# Estimates from a network trained on simulations (not first-principles results)

Cl5 Gd1 Ra1 in C2/c; ML-r²SCAN+rVV10; effective mass (holes): 2.3 m₀
Cr7 O32 Pb8 Po1 in P1; ML-r2SCAN; effective mass (holes): 7 m₀
Ag2 Br6 K1 Sb1 in R3; ML-r²SCAN+rVV10; effective mass (holes): 1.4 m₀
Cl1 F1 O1 Sr2 in C2/m; ML-r²SCAN+rVV10; effective mass (holes): 11 m₀